Estimated by a model fitted to DFT

4H-CSi, P–Mn defect pair (P(Si)–Mn(i))
functional: ML-predicted HSE06
E_b for neutral defects (energy cost of separating the pair): 0.74 eV